Estimated by a model fitted to DFT

ML-predicted r²SCAN+rVV10 gives the pyrochlore Bi₂Ru₂O₇ (100)/tetragonal RbAlF₄ (001) interface (remark: this method failed a lab check: work of separation) a work of separation of 0.7 J m⁻².
ML-predicted r²SCAN+rVV10 gives the hexagonal Ta₄AlC₃ (0001)/tetragonal BaWO₄ (001) interface (remark: this method failed a lab check: work of separation) a work of separation of 1.3 J m⁻².
ML-predicted r²SCAN+rVV10 predicts that the face-centered cubic Al (110)/rhombohedral BaNiF₆ (10-10) interface (remark: this method failed a lab check: work of separation) has a work of separation of 2.4 J m⁻².
ML-predicted r²SCAN+rVV10 gives the cubic LuMg (110)/monoclinic Ir₄Si₅ (001) interface a work of separation of 3.6 J m⁻².
ML-predicted r²SCAN+rVV10 gives the face-centered cubic Au (110)/rhombohedral CaPtF₆ (01-12) interface (remark: this method failed a lab check: work of separation) a work of separation of 0.6 J m⁻².
ML-predicted r²SCAN+rVV10 gives the cubic PtSn₂ (111)/D03 Fe₃Si (110) interface a work of separation of 2.1 J m⁻².
ML-predicted r²SCAN+rVV10 gives Cr (110)/orthorhombic perovskite-type NaTaO₃ (120) (remark: this method failed a lab check: a work of adhesion's change between two substrates) a work of separation of 1.5 J m⁻².
ML-predicted r²SCAN+rVV10 gives the hexagonal MnBi (10-10)/hexagonal TiB₂ (10-12) interface a work of separation of 2.2 J m⁻².
ML-predicted r²SCAN+rVV10 predicts that the cubic LaRu₂ (110)/cubic pyrochlore Ca₂Nb₂O₇ (110) interface (remark: this method failed a lab check: work of separation) has a work of separation of 1.3 J m⁻².
ML-predicted r²SCAN+rVV10 gives the orthorhombic IrSi (010)/hexagonal MoN (10-11) interface a work of separation of 3.2 J m⁻².
ML-predicted r²SCAN+rVV10 gives the β-BiF₃ (100)/rhombohedral Bi₂Te₂Se (0001) interface a work of separation of 0.3 J m⁻².
ML-predicted r²SCAN+rVV10 gives the cubic ZrRu (111)/rhombohedral SmSI (0001) interface (remark: this method failed a lab check: work of separation) a work of separation of 1.2 J m⁻².
ML-predicted r²SCAN+rVV10 predicts that Pnma Ni3B(010) on Fm-3m Cu(110) has a work of separation of 4.1 J m⁻².
ML-predicted r²SCAN+rVV10 predicts that the orthorhombic Pd₃B (110)/cubic BaZrO₃ (100) interface (remark: this method failed a lab check: work of separation) has a work of separation of 1.3 J m⁻².
ML-predicted r²SCAN+rVV10 predicts that Pm-3m LaMg(100) on I4/mmm Sr2ZnN2(001) (remark: this method failed a lab check: work of separation) has a work of separation of 1.9 J m⁻².
ML-predicted r²SCAN+rVV10 predicts that the cubic TiRu (110)/tetragonal FePd (001) interface has a work of separation of 4.7 J m⁻².
ML-predicted r²SCAN+rVV10 predicts that the t-HfO₂ (101)/hexagonal Li₃P (0001) interface has a work of separation of 0.9 J m⁻².
ML-predicted r²SCAN+rVV10 predicts that I4/mmm In(101) on Fm-3m PbS(111) (remark: this method failed a lab check: work of separation) has a work of separation of 0.6 J m⁻².
ML-predicted r²SCAN+rVV10 gives the CrB-type TaB (001)/MAX-phase Zr₂InN (0001) interface a work of separation of 4.2 J m⁻².
ML-predicted r²SCAN+rVV10 predicts that the triclinic HfZrO₄ (001) [baddeleyite (001)]/orthorhombic FeP₂ (010) interface has a work of separation of 1.6 J m⁻².
ML-predicted r²SCAN+rVV10 predicts that Pm-3m Ni3Ge(110) on P63/mmc Ti(10-10) has a work of separation of 5.1 J m⁻².
ML-predicted r²SCAN+rVV10 gives the body-centered cubic Na (100)/hexagonal BaAg₅ (0001) interface a work of separation of 1.1 J m⁻².
ML-predicted r²SCAN+rVV10 gives the orthorhombic Bi₂SiO₅ (100)/orthorhombic CdP₂ (110) interface a work of separation of 1 J m⁻².
ML-predicted r²SCAN+rVV10 predicts that Im-3 CoSb3(110) on Pnnm PtO2(010) has a work of separation of 2.7 J m⁻².
ML-predicted r²SCAN+rVV10 predicts that C2/m Hf2Te(001) on Fd-3m LuRh2(110) has a work of separation of 2.4 J m⁻².
ML-predicted r²SCAN+rVV10 predicts that P-4m2 InGaP2(100) [zincblende (110)] on F-43m AlAs(110) has a work of separation of 1.9 J m⁻².
ML-predicted r²SCAN+rVV10 gives the TaN (10-10) (P-62m)/tetragonal CoGa₃ (111) interface a work of separation of 2.9 J m⁻².
ML-predicted r²SCAN+rVV10 gives the cubic Sr₃SnO (100)/rhombohedral LiPb (11-20) interface a work of separation of 1.1 J m⁻².
ML-predicted r²SCAN+rVV10 predicts that Fm-3m Co(110) on C2/m NbAs2(001) has a work of separation of 3.4 J m⁻².
ML-predicted r²SCAN+rVV10 predicts that the L12 VRh₃ (111)/trigonal Ti₆O (10-10) interface has a work of separation of 4.8 J m⁻².
ML-predicted r²SCAN+rVV10 predicts that the pyrite-type PdSb₂ (110)/rhombohedral CuRhO₂ (10-14) interface (remark: this method failed a lab check: work of separation) has a work of separation of 1.9 J m⁻².
ML-predicted r²SCAN+rVV10 predicts that the hexagonal Sr (0001)/cubic SrO (100) interface (remark: this method failed a lab check: work of separation) has a work of separation of 0.5 J m⁻².